# Output of a DFT surrogate for known or invented materials (not first-principles results)

At the ML-r2SCAN level, Au2MgRh3Si4 (space group P-4m2) shows an estimated E_gap of 0.00 eV.
According to ML-r2SCAN, LiO2 (space group #58) has an effective mass (holes) of 3.04 mₑ.
According to ML-r2SCAN, the (001) surface of Ag4Ge4Bi3SbSe12 (space group Pm) has a VBM depth below vacuum of 5.17 eV.
At the ML-r2SCAN level, the (201) surface of Sc2MgIn2 (space group P4/mbm) shows a surface energy of 1.04 J/m2.
According to ML-r2SCAN, S-doped Ti at 800 K has a ΔG_seg (bulk → GB) of -0.48 eV.
According to ML-r2SCAN, a (001)-oriented surface of Ba3GeO5 (space group #121) has a surface energy of 0.78 J/m2.
At the ML-r2SCAN level, O5Rb3Re (space group #19) shows an ε∞ of 2.77.
At the ML-r2SCAN level, Al2Dy2O9Si (space group #62) shows a r2SCAN-BTE orientationally averaged lattice thermal conductivity at room temperature in the isotopically pure limit of 6.1 W/m-K.
According to ML-r2SCAN+rVV10 with HSE06 band edges, the hexagonal MoSe2(0001)/pyroxene-type BiGaO3(010) heterojunction has an Ev(MoSe2) - Ev(BiGaO3) of 0.00 eV.
At the ML-r2SCAN level, Ca5Cu2W2 (space group #139) shows a rigidity modulus of 19.6 GPa.
At the ML-r2SCAN level, a (10-12)-oriented surface of Au2PdTh (space group #194) shows an E_vac − EF of 3.87 eV.
According to ML-r2SCAN, Sc5GeS5 (space group C2/m) has a K0 of 81 GPa.
According to ML-r2SCAN+rVV10, amorphous Sb26Ga7Se30Te37 (remark: a learned potential made the glass) has a mass density of 5.47 g/cm³.
According to ML-r2SCAN+rVV10, La(001) in contact with Co2Si-structured Ni2Si(210) (remark: this method failed a lab check) has a separation work of 3.04 J/m2.
At the ML-r2SCAN+rVV10 level, a (01-15)-oriented surface of BaIn2Se2 (space group #166) shows a surface energy of 0.34 J/m2.
At the ML-r2SCAN+rVV10 level, Sr2Bi2O5 (space group P-3) shows a me* of 0.94 mₑ.
According to ML-r2SCAN, amorphous Si0.65Al0.19B0.16O0.63N0.8 (remark: a learned potential made the glass) has an εs of 6.86.
At the ML-r2SCAN level, a (10-12)-oriented surface of Al2Ru3Si5 (space group #162) shows a surface energy of 1.50 J/m2.
According to ML-r2SCAN, the Pb–Ge antisite pair in BaGe3Mg9Pb (space group #188) (charge: 0) has a ΔE for site exchange of a nearby atom pair of 0.21 eV.
According to ML-r2SCAN, the (011) surface of Ti19N20 (space group P-1) has an E_vac − EF of 2.86 eV.
At the ML-r2SCAN level, BeIn3Y (space group #63) shows a bare plasma frequency ωpl of 4.20 eV.
According to ML-r2SCAN, Bi2CrMoO6 (space group #146) has a K0 of 122 GPa.
According to ML-r2SCAN, amorphous Fe71Ta4B25 (at.%) (remark: a learned potential made the glass) has a formation energy of 0.00 eV/atom.
At the ML-r2SCAN level, Au2Se3Si (space group #9) shows a rigidity modulus of 10.8 GPa.